the Cu$_{2}$CdGeTe$_{4}$(001) (I$\bar{4}$2m)/CuAlSe$_{2}$(110) (I$\bar{4}$2d) heterojunction was studied in ML-r2SCAN+rVV10 with HSE06 band edges, where its valence band offset ΔE$_{v}$ (positive if lower in CuAlSe$_{2}$) equals 0.92 eV.

the Bi$_{2}$SiO$_{5}$(100) (Cmc2$_{1}$)/InSb(110) (F$\bar{4}$3m) heterojunction was studied in ML-r2SCAN+rVV10 with HSE06 band edges, where its valence band offset ΔE$_{v}$ (positive if lower in InSb) equals -2.85 eV.

Within ML-r2SCAN+rVV10 with HSE06 band edges, the SnO$_{2}$(100) (P4$_{2}$/mnm)/AlSb(111)B (F$\bar{4}$3m) heterojunction is found to have a valence band offset ΔE$_{v}$ (positive if lower in AlSb) of -3.17 eV.

Within ML-r2SCAN+rVV10 with HSE06 band edges, P-3m1 MgCl2(0001) on R-3m AgInO2(11-20) is found to have a valence band offset ΔE$_{v}$ (positive if lower in AgInO$_{2}$) of -3.51 eV.

Within ML-r2SCAN+rVV10 with HSE06 band edges, the MgO(100) (Fm$\bar{3}$m)/ZnO(0001)B (P6$_{3}$mc) heterojunction, coincidence cell 2 is found to have a valence band offset ΔE$_{v}$ (positive if lower in ZnO) of -0.19 eV.

Within ML-r2SCAN+rVV10 with HSE06 band edges, the TiS$_{2}$(0001) (P$\bar{3}$m1)/InP(100) (F$\bar{4}$3m) heterojunction is found to have a valence band offset ΔE$_{v}$ (positive if lower in InP) of 0.07 eV.

Within ML-r2SCAN+rVV10 with HSE06 band edges, the RbLaSe$_{2}$(0001) (R$\bar{3}$m)/SiC(100) (F$\bar{4}$3m) heterojunction, coincidence cell 2 is found to have a valence band offset ΔE$_{v}$ (positive if lower in SiC) of 1.45 eV.

Within ML-r2SCAN+rVV10 with HSE06 band edges, I-42d ZnSiAs2(100) on P63/mmc WSe2(0001), fit 2 is found to have a valence band offset ΔE$_{v}$ (positive if lower in WSe$_{2}$) of -0.13 eV.

Within ML-r2SCAN+rVV10 with HSE06 band edges, P63/mmc MoSe2(0001) on Cmcm SnSe(010) is found to have a valence band offset ΔE$_{v}$ (positive if lower in SnSe) of -0.86 eV.

Within ML-r2SCAN+rVV10 with HSE06 band edges, the CaTiO$_{3}$(010) (Pnma)/SrO(100) (Fm$\bar{3}$m) heterojunction is found to have a valence band offset ΔE$_{v}$ (positive if lower in SrO) of 0.11 eV.

Within ML-r2SCAN+rVV10 with HSE06 band edges, the BN(110) (F$\bar{4}$3m)/Pb$_{3}$O$_{4}$(100) (Pbam) heterojunction is found to have a valence band offset ΔE$_{v}$ (positive if lower in Pb$_{3}$O$_{4}$) of -0.31 eV.

the GaF$_{3}$(10$\bar{1}$1) (R$\bar{3}$c)/ZnS(10$\bar{1}$0) (P6$_{3}$mc) [4H polytype] heterojunction was studied in ML-r2SCAN+rVV10 with HSE06 band edges, where its valence band offset ΔE$_{v}$ (positive if lower in ZnS) equals -4.65 eV.

Within ML-r2SCAN+rVV10 with HSE06 band edges, the PbClF(001) (P4/nmm)/PbSe(100) (Fm$\bar{3}$m) heterojunction is found to have a valence band offset ΔE$_{v}$ (positive if lower in PbSe) of -3.43 eV.

Within ML-r2SCAN+rVV10 with HSE06 band edges, the BN(100) (F$\bar{4}$3m)/Ta$_{3}$N$_{5}$(001) (Cmcm) heterojunction is found to have a valence band offset ΔE$_{v}$ (positive if lower in Ta$_{3}$N$_{5}$) of 0.45 eV.

the BN(110) (F$\bar{4}$3m)/RuSb$_{2}$(110) (Pnnm) heterojunction was studied in ML-r2SCAN+rVV10 with HSE06 band edges, where its valence band offset ΔE$_{v}$ (positive if lower in RuSb$_{2}$) equals -2.39 eV.

Within ML-r2SCAN+rVV10 with HSE06 band edges, the Al$_{2}$O$_{3}$(01$\bar{1}$2) (R$\bar{3}$c)/Sb$_{2}$Te$_{3}$(0001) (R$\bar{3}$m) heterojunction, coincidence cell 2 is found to have a valence band offset ΔE$_{v}$ (positive if lower in Sb$_{2}$Te$_{3}$) of -3.18 eV.

Pmn21 AgCu2PS4(110) on P-3m1 Ac2O3(0001) was studied in ML-r2SCAN+rVV10 with HSE06 band edges, where its valence band offset ΔE$_{v}$ (positive if lower in Ac$_{2}$O$_{3}$) equals 0.85 eV.

Within ML-r2SCAN+rVV10 with HSE06 band edges, the ZnO(0001)A (P6$_{3}$mc)/CeO$_{2}$(111) (Fm$\bar{3}$m) heterojunction is found to have a valence band offset ΔE$_{v}$ (positive if lower in CeO$_{2}$) of 0.55 eV.

Within ML-r2SCAN+rVV10 with HSE06 band edges, Fm-3m NaBr(100) on Cmc21 SrBi2Ta2O9(100) is found to have a valence band offset ΔE$_{v}$ (positive if lower in SrBi$_{2}$Ta$_{2}$O$_{9}$) of 0.40 eV.

Within ML-r2SCAN+rVV10 with HSE06 band edges, the CaF$_{2}$(110) (Fm$\bar{3}$m)/AlInP$_{2}$(112) (P$\bar{4}$m2) [zincblende (110)] heterojunction is found to have a valence band offset ΔE$_{v}$ (positive if lower in AlInP$_{2}$) of -5.50 eV.

Within ML-r2SCAN+rVV10 with HSE06 band edges, the LiI(100) (Fm$\bar{3}$m)/C(100) (Fd$\bar{3}$m) heterojunction is found to have a valence band offset ΔE$_{v}$ (positive if lower in C) of -0.10 eV.

the Ca$_{3}$GeO(110) (Imma)/CdS(10$\bar{1}$0) (P6$_{3}$mc) heterojunction was studied in ML-r2SCAN+rVV10 with HSE06 band edges, where its valence band offset ΔE$_{v}$ (positive if lower in CdS) equals 2.49 eV.

Within ML-r2SCAN+rVV10 with HSE06 band edges, the BN(0001) (P6$_{3}$/mmc)/Cu$_{2}$ZnSnS$_{4}$(100) (I$\bar{4}$) heterojunction is found to have a valence band offset ΔE$_{v}$ (positive if lower in Cu$_{2}$ZnSnS$_{4}$) of -0.21 eV.

Within ML-r2SCAN+rVV10 with HSE06 band edges, the GaSe(0001) (P$\bar{6}$m2)/BiTaO$_{4}$(110) (Pnna) heterojunction is found to have a valence band offset ΔE$_{v}$ (positive if lower in BiTaO$_{4}$) of 2.00 eV.